Surrogate-model predictions

With estimated HSE06, we obtain for Mn at a Ge site paired with an extra, interstitial Cr atom in diamond-cubic Ge (space group Fd-3m) a binding energy associated with Mn_Ge(-1) + Cr_i(+1) → Mn_Ge–Cr_i(0) of 1.13 eV.